Surrogate-model predictions (not first-principles results):

ML-r2SCAN meta-GGA run on amorphous Co57N18Y25 (remark: a learned potential made the glass) finished: mass density ρ_m = 6.6 g/cm^3
ML-r2SCAN meta-GGA run on iron-silicon-phosphorus glass (58 at.% Fe, 22 at.% Si and 20 at.% P) (remark: a learned potential made the glass) finished: mass density ρ_m = 6.3 g/cm^3
ML-r2SCAN+rVV10 run on indium-selenium glass (33 at.% In and 67 at.% Se) (remark: a learned potential made the glass) finished: mass density ρ_m = 5.4 g/cm^3
ML-r2SCAN+rVV10 run on Hf/Zr-doped Ta2O5 glass (10 cation % Hf and 5 cation % Zr) (remark: a learned potential made the glass) finished: mass density ρ_m = 7.6 g/cm^3